Machine-learning estimates, not calculations

{"formula": "orthorhombic osmium diphosphide (101)/pyrite-type ruthenium diselenide (100) interface", "xc": "ML-estimated r²SCAN+rVV10", "interfacial work of separation [J/m2]": 2.62}
{"formula": "cubic LaPd3(111)/cubic cobalt disilicide (111) interface", "xc": "ML-estimated r²SCAN+rVV10", "interfacial work of separation [J/m2]": 2.65}
{"formula": "fluorite-type nickel disilicide (110)/rhombohedral bismuth triiodide (01-12) interface", "xc": "ML-estimated r²SCAN+rVV10", "remark": "this method failed a lab check: work of separation", "interfacial work of separation [J/m2]": 0.45}
{"formula": "I4/mmm Th2N2Te(103) on P42/mnm FeGa3(101)", "xc": "ML-estimated r²SCAN+rVV10", "interfacial work of separation [J/m2]": 1.44}
{"formula": "orthorhombic Hf3AlN(010)/B2 HoRh(100) interface", "xc": "ML-estimated r²SCAN+rVV10", "interfacial work of separation [J/m2]": 4.84}
{"formula": "R-3m MoB2(01-12) on Pnma YF3(010)", "xc": "ML-estimated r²SCAN+rVV10", "remark": "this method failed a lab check: work of separation", "interfacial work of separation [J/m2]": 0.67}
{"formula": "hexagonal beryllium(0001)/CsCl-type SmRh(110) interface", "xc": "ML-estimated r²SCAN+rVV10", "interfacial work of separation [J/m2]": 2.85}
{"formula": "hexagonal titanium diboride (10-12)/fcc copper(111) interface", "xc": "ML-estimated r²SCAN+rVV10", "interfacial work of separation [J/m2]": 3.29}
{"formula": "hexagonal beryllium oxide (10-10)/rhombohedral KErS2(10-14) interface", "xc": "ML-estimated r²SCAN+rVV10", "interfacial work of separation [J/m2]": 0.83}
{"formula": "Pm-3m VTc(110) on P63/mmc Co(10-10)", "xc": "ML-estimated r²SCAN+rVV10", "interfacial work of separation [J/m2]": 5.06}
{"formula": "cubic silicon(111)/trigonal tin disulfide (0001) interface", "xc": "ML-estimated r²SCAN+rVV10", "interfacial work of separation [J/m2]": 1.35}
{"formula": "hexagonal tungsten diselenide (0001)/hexagonal CaAgP(10-10) interface", "xc": "ML-estimated r²SCAN+rVV10", "interfacial work of separation [J/m2]": 0.59}
{"formula": "tetragonal AgIn5Se8(001)/orthorhombic strontium hafnate (101) interface", "xc": "ML-estimated r²SCAN+rVV10", "interfacial work of separation [J/m2]": 0.69}
{"formula": "ε-Cu15Si4(100)/rhombohedral trinickel diselenide (10-11) interface", "xc": "ML-estimated r²SCAN+rVV10", "interfacial work of separation [J/m2]": 1.67}
{"formula": "pyrochlore lanthanum zirconate (110)/fluorite thorium dioxide (111) interface", "xc": "ML-estimated r²SCAN+rVV10", "interfacial work of separation [J/m2]": 0.86}
{"formula": "rhombohedral SrSn2As2(0001)/cubic TbHg(110) interface", "xc": "ML-estimated r²SCAN+rVV10", "interfacial work of separation [J/m2]": 1.17}
{"formula": "Cmcm NiB(010) on F-43m GaP(110)", "xc": "ML-estimated r²SCAN+rVV10", "remark": "this method failed a lab check: work of separation", "interfacial work of separation [J/m2]": 1.34}
{"formula": "tetragonal lead titanate (100)/tetragonal zinc tin arsenide (110) interface", "xc": "ML-estimated r²SCAN+rVV10", "interfacial work of separation [J/m2]": 0.72}
{"formula": "orthorhombic iron diselenide (001)/orthorhombic TlAgTe(101) interface", "xc": "ML-estimated r²SCAN+rVV10", "interfacial work of separation [J/m2]": 0.76}
{"formula": "Fm-3m Ir2P(110) on Fm-3m NdSe(100)", "xc": "ML-estimated r²SCAN+rVV10", "interfacial work of separation [J/m2]": 2.37}
{"formula": "cubic ruthenium aluminide (100)/orthorhombic YGe(010) interface", "xc": "ML-estimated r²SCAN+rVV10", "interfacial work of separation [J/m2]": 3.97}
{"formula": "Pm-3m SrMg(111) on P6/mmm YCu5(0001)", "xc": "ML-estimated r²SCAN+rVV10", "interfacial work of separation [J/m2]": 2.21}
{"formula": "hexagonal SrAg5(0001)/α-Ti2Se(010) interface", "xc": "ML-estimated r²SCAN+rVV10", "interfacial work of separation [J/m2]": 1.95}
{"formula": "orthorhombic barium cerate (001)/tetragonal magnesium hydride (100) interface", "xc": "ML-estimated r²SCAN+rVV10", "interfacial work of separation [J/m2]": 1.15}
{"formula": "tetragonal titanium diantimonide (101)/rhombohedral RbDyO2(0001) interface", "xc": "ML-estimated r²SCAN+rVV10", "remark": "this method failed a lab check: work of separation", "interfacial work of separation [J/m2]": 0.32}
{"formula": "cubic hafnium nitride (100)/orthorhombic Hf3AlN(010) interface", "xc": "ML-estimated r²SCAN+rVV10", "interfacial work of separation [J/m2]": 2.82}
{"formula": "C49 zirconium disilicide (010)/tetragonal zinc tin phosphide (100) interface", "xc": "ML-estimated r²SCAN+rVV10", "remark": "this method failed a lab check: work of separation", "interfacial work of separation [J/m2]": 1.95}
{"formula": "orthorhombic Nb5B6(010)/cubic AuZn(110) interface", "xc": "ML-estimated r²SCAN+rVV10", "interfacial work of separation [J/m2]": 3.42}
{"formula": "rhombohedral KDyS2(10-14)/trigonal Ag2BaS2(10-11) interface", "xc": "ML-estimated r²SCAN+rVV10", "interfacial work of separation [J/m2]": 0.71}
{"formula": "tetragonal tungsten disilicide (110)/cubic ZrMo2(111) interface", "xc": "ML-estimated r²SCAN+rVV10", "interfacial work of separation [J/m2]": 5.01}
{"formula": "Pm-3m ErMg(100) on Pnma YCrO3(001)", "xc": "ML-estimated r²SCAN+rVV10", "remark": "this method failed a lab check: work of separation", "interfacial work of separation [J/m2]": 3.27}
{"formula": "AlB2-type yttrium disilicide (10-10)/orthorhombic zinc monoantimonide (100) interface", "xc": "ML-estimated r²SCAN+rVV10", "remark": "this method failed a lab check: work of separation", "interfacial work of separation [J/m2]": 0.82}